Surrogate-model predictions

Crystal  Functional  Remark  Work of separation [J/m²]
CsH(100) with a MgO(100) overlayer  surrogate r2SCAN+rVV10  -  0.28
TiSi2(001) (Fddd) with a SrSn(001) overlayer  surrogate r2SCAN+rVV10  -  1.36
Hf2S(10-10) with a Nb3Si2(100) overlayer  surrogate r2SCAN+rVV10  -  2.89
MgO2H2(0001) with a Ti2AlN(0001) overlayer  surrogate r2SCAN+rVV10  this method failed a lab check: work of separation  0.63
BaPdS2(110) with a ZnSb(010) overlayer  surrogate r2SCAN+rVV10  -  0.41
Fm-3m Ir(111) on Fm-3m Na2Te(110)  surrogate r2SCAN+rVV10  this method failed a lab check: work of separation  1.36
Pt2Ge3(100) with a ThN(100) overlayer  surrogate r2SCAN+rVV10  -  2.68
Th3N4(0001) with a TaS3(10-1) overlayer  surrogate r2SCAN+rVV10  this method failed a lab check: work of separation  0.61
ScB2(10-11) with a CoGa(110) overlayer  surrogate r2SCAN+rVV10  -  3
V8N(110) with a PdCoO2(01-12) overlayer  surrogate r2SCAN+rVV10  -  4.36
ScAs(100) with a V(100) overlayer  surrogate r2SCAN+rVV10  -  2.39
Nb3Se4(10-10) with a Nb3Al2C(100) overlayer  surrogate r2SCAN+rVV10  -  2.2
P6/mmm YbSi2(11-20) on R-3m Ba2NF(01-12)  surrogate r2SCAN+rVV10  this method failed a lab check: work of separation  0.56
P-3m1 SrMg2As2(0001) on I4/mmm Li2CN2(100)  surrogate r2SCAN+rVV10  -  0.68
ScRh3(111) with a CoPt(101) overlayer  surrogate r2SCAN+rVV10  -  4.36
Pmc21 AlGaN2(110) [wurtzite (10-10)] on R-3m KErTe2(10-14)  surrogate r2SCAN+rVV10  -  1
Ce(111) on a NiSi(111) substrate  surrogate r2SCAN+rVV10  this method has passed no lab check, and failed one on pairs that react  3.21
CoSi2(111) with an Y2BiO2(001) overlayer  surrogate r2SCAN+rVV10  -  2.72
SnO2(110) with an AgCd2GaS4(010) overlayer  surrogate r2SCAN+rVV10  -  1.14
VFeSb(100) with a TaSi2(0001) overlayer  surrogate r2SCAN+rVV10  this method failed a lab check: work of separation  3.15
TaSi2(0001) with an Os(10-11) overlayer  surrogate r2SCAN+rVV10  -  5.78
I4/mcm Mo5Ge3(100) on Pnma TiSi(110)  surrogate r2SCAN+rVV10  -  2.6
K2HgO2(001) with a CdZnTe2(001) [zincblende (100)] overlayer  surrogate r2SCAN+rVV10  -  0.32
Ag2BaS2(0001) with a Cu3Au(110) overlayer  surrogate r2SCAN+rVV10  this method failed a lab check: work of separation  1.78
Sr(111) on a K-terminated KMgF3(001) substrate  surrogate r2SCAN+rVV10  this method failed a lab check: a work of adhesion's change between two substrates  0.27
Hf3AlN(001) with a ZrTe(10-10) overlayer  surrogate r2SCAN+rVV10  -  1.52
P63/mmc Os(0001) on Pnma PdGe(011)  surrogate r2SCAN+rVV10  -  3.12
Sn(100) on a HfSiO4(100) substrate  surrogate r2SCAN+rVV10  this method failed a lab check: a work of adhesion's change between two substrates  0.53
ScNiSb(110) with a Tm(0001) overlayer  surrogate r2SCAN+rVV10  this method failed a lab check: work of separation  2.69
Pd5B2(100) with a ZrIr3(111) overlayer  surrogate r2SCAN+rVV10  -  4.28
PdCu3(111) with a NbAs2(10-1) overlayer  surrogate r2SCAN+rVV10  -  2.21
Ta(110) on Mo-ended Mo2B(001) (CuAl2 structure)  surrogate r2SCAN+rVV10  this method has passed no lab check, and failed one on pairs that react  5.55